Estimates for ideal, clean interfaces

## tetragonal ZrS (001)/cubic LaTe (100) stack
estimated r2SCAN+rVV10 results
work of separation (WoS): 0.77 J/m^2

## rhombohedral CuGaO2 (01-12)/cubic AgBr (111) stack
estimated r2SCAN+rVV10 results
work of separation (WoS): 0.53 J/m^2